# A fitted model's guesses for known or invented materials (not first-principles results)

Hf2NiTi (Amm2) was studied in ML-r2SCAN, where its real part ε$_1$ of the complex permittivity for 633 nm light equals -2.9.
La3Ga2Al3 (P63/mmc) was studied in ML-r2SCAN (remark: probably metallic, and in good metals electrons carry most of the heat), where its κ$_L$,min equals 0.647 W m⁻¹ K⁻¹.
orthorhombic Sc$_2$BiIO$_8$ (Cmmm) was studied in ML-r2SCAN, where its energy separation between the two highest valence bands equals 0.732 eV.
Within ML-r²SCAN+rVV10, monoclinic potassium yttrium scandium selenide (K$_3$YSc$_2$Se$_6$) (C2/m) is found to have an energy separation between the two highest valence bands of 0.000 eV.
triclinic BeAgN$_4$H$_4$ (P$\bar{1}$) was studied in ML-r²SCAN+rVV10, where its predicted direct-gap volume deformation potential a$_V$ equals -0.10 eV.
Within ML-r²SCAN+rVV10, cubic Laves phase YPt$_2$(111)/orthorhombic Pd$_3$S(001), coincidence cell 3 is found to have a smallest cross-interface atomic separation of 2.52 Å.
Within ML-r2SCAN, Mg30CuNdO32 (P4/mmm) is found to have an energy separation between the two highest valence bands of 0.100 eV.
Within ML-r2SCAN, Li4V2O7 (P-1) is found to have a predicted direct-gap volume deformation potential a$_V$ of -0.35 eV.
Rb3Bi4 (R-3m) was studied in ML-r2SCAN, where its net spin moment equals 0.000 μB per atom.
trigonal Mg-Sc-Mn-Fe compound Mg$_3$ScMn$_4$Fe$_4$ (P3m1) was studied in ML-r2SCAN, where its imaginary part of the relative permittivity at 633 nm equals 19.8.
Within ML-r2SCAN, monoclinic Ba-Zn-In compound BaZn$_2$In$_{10}$ (C2/c) is found to have an imaginary part of the interband dielectric function at 0.5 eV of 178.
Within ML-r2SCAN, CaRh2P2 (I4/mmm) is found to have an imaginary part of the interband dielectric function at 1.5 eV of 21.5.
Within ML-r2SCAN, hexagonal scandium zinc cobalt nitride (Sc$_3$ZnCoN$_2$) (P$\bar{6}$m2) is found to have a volume-normalized absorption cross section of a small nanosphere in water (400–700 nm) of 18.6 μm²/μm³.
Within ML-r2SCAN, tetragonal YSbO$_4$ (I4$_1$/amd) is found to have an effective hole mass parallel to the ab plane of 3.3 m_e.
rock-salt NiO(100) on top of monoclinic Li$_3$TaO$_4$(001) was studied in ML-r²SCAN+rVV10 with HSE06 band edges, where its ΔE$_c$ (NiO relative to Li$_3$TaO$_4$) equals -0.04 eV.
Within ML-r2SCAN, monoclinic thorium palladium bismuth phosphide (ThPd$_7$Bi$_2$P$_2$) (C2/m) is found to have a lowest plasmon frequency of 13.5 eV.
Within ML-r²SCAN, against HSE06's band edges, P on S's site in NaFe2AlS4 (I-42m) is found to have a depth ΔE of the deepest defect level from the closer of E$_c$ and E$_v$ of 1.15 eV.
Within ML-r²SCAN+U, triclinic CuNi$_2$Ti$_3$P$_6$O$_{24}$ (P1) is found to have a maximum local moment m$_{max}$ of 1.80 Bohr magnetons.
Within ML-r2SCAN, monoclinic Sr$_6$Ge$_7$IrPtAu$_7$ (Cm) is found to have a volume-normalized absorption cross section of a small nanosphere in water (700–1350 nm) of 6.70 μm²/μm³.
Within ML-r2SCAN, tetragonal Zr-Ti-Ir compound Zr$_5$Ti$_4$Ir$_4$ (I4/m) is found to have an interband ε$_2$ averaged over 800–2500 nm of 43.1.
Sr2MgCo4Ga3 (P-4m2) was studied in ML-r2SCAN, where its interband ε$_2$ averaged over 800–2500 nm equals 36.4.
Within ML-r2SCAN, ZrFeCo4 (P41212) is found to have a hyperbolic bandwidth of 0.000 eV.
Within ML-r2SCAN, monoclinic Mg-Ni compound Mg$_{13}$Ni (C2/m) is found to have an interband ε$_2$ averaged over 800–2500 nm of 71.3.
orthorhombic Sc-Rh-Cu-V compound Sc$_2$RhCuV$_4$ (Amm2) was studied in ML-r2SCAN, where its Young modulus equals 122 GPa.